Estimates, from a fitted model

For each compound: ML-estimated static dielectric constant; ML-estimated thermal conductivity k [W/m·K]; ML-estimated ΔH_f [eV/atom]; ML-estimated bandgap [eV]
Bi0.4Y0.6VO4 | 22.2, 2.4, -2.7, 2.68
CuTl2N2Cl2O4 | 7.8, 0.9, -0.54, 2.43
SrK2As2O7 | 8.3, 1.6, -2.2, 4.93
Sn3Sb4O12 | 13.6, 3.0, -1.7, 3.53
Sr2SmGa4AsO12 | 13.1, 1.7, -2.6, 4.58
Fe2.98O3.76S0.24 | 16.8, 3.5, -1.6, 1.09
CdBa2Si2O7 | 9.8, 1.8, -3.0, 5.14
Nb2ZrNiO8 | 24.0, 2.2, -2.8, 2.91
AgBe3Br7 | 5.1, 1.0, -1.1, 4.95
CuHfS3 | 16.9, 1.5, -1.2, 1.44
NbMn2LaO6 | 30.1, 1.8, -2.8, 2.29
IF3 | 5.3, 1.1, -1.3, 3.13
CaLa0.8Nd0.2Mn2O6.04 | 24.7, 5.0, -2.8, 1.29
AgBiMo0.7S0.3WO8 | 27.0, 1.0, -1.6, 2.75
SnMgO3 | 10.3, 11, -2.4, 4.58
NaAsBr2O8 | 7.7, 1.5, -0.49, 4.58
Sr2Si2NiO7 | 8.4, 2.7, -3.0, 4.99
Ba3Sr2Ta4S15 | 36.6, 0.64, -1.7, 1.60
Nb3LaSr3Te12 | 22.7, 0.55, -1.0, 0.48
InSb0.96Ge0.04 | 17.4, 6.9, -0.13, 0.24
V2FeCaO7 | 12.5, 3.2, -2.5, 1.83
PtSm2SrO5 | 22.3, 2.1, -3.0, 2.87
Pb0.8Ti0.2F4 | 9.0, 1.1, -2.2, 4.14
Cu2Ta2O7 [#227] | 38.6, 3.1, -2.3, 2.33